Machine-learning estimates, not calculations

formula & functional & remark & interface separation energy [J/m2] \\
\hline
hexagonal SrCuAs(10-10) covered by fcc Ni(100) & estimated r2SCAN+rVV10 & this method failed a lab check: work of separation & 1.77 \\
tetragonal BaTe2(112) covered by SiO2(100) (P4_12_12) & estimated r2SCAN+rVV10 & - & 1.82 \\
P42/mnm IrO2(100) on Pbcn V2C(111) & estimated r2SCAN+rVV10 & - & 5.23 \\
cubic V3Si(100) covered by tetragonal Ba2Nb5O9(001) & estimated r2SCAN+rVV10 & - & 2.15 \\